# Properties predicted by machine learning for known or invented materials (not calculations)

Calculations on P6222 NbGe2(10-10) on R-3c Al2O3(01-12) with ML-r2SCAN+rVV10 (remark: this method failed a lab check) yield a work of interfacial separation of 1.44 J/m².
With ML-RPBE, we obtain for the (112) orthorhombic Ca₃Au₄Ge₄ surface (Pmmm, orthorhombic) a DFT-RPBE CO adsorption energy of -0.38 eV.
With ML-HSE06+SOC, we obtain for Al0.3125Ga0.6875Sb/In0.875Ga0.125As on InP(001) (remark: this method failed a lab check) a CBO (In₀.₈₇₅Ga₀.₁₂₅As − Al₀.₃₁₂₅Ga₀.₆₈₇₅Sb) of -1.08 eV.
Calculations on monoclinic PdAs₂F₈ (C2/m, monoclinic) with ML-r2SCAN+rVV10 yield a CBM effective mass of 4.8 m_e.